Calculated results with some random noise added

| crystal | symmetry | system | method | binding energy (positive if they attract) (Si_B(+1) + v_B(-1) → Si_B–v_B(0)) [eV] |
|---|---|---|---|---|
| cubic BAs | F-43m | B vacancy immediately neighbouring a single Si atom replacing B | approximate HSE06 | 0.81 |